Estimated by a model fitted to DFT

{"compound": "hafnon (HfSiO4)", "system": "nickel–silver complex (Ni(i)–Ag(Si))", "method": "ML-predicted HSE06", "binding energy (positive if they attract) (Ag_Si(-2) + Ni_i(+1) → Ag_Si–Ni_i(-1)) [eV]": 2.91}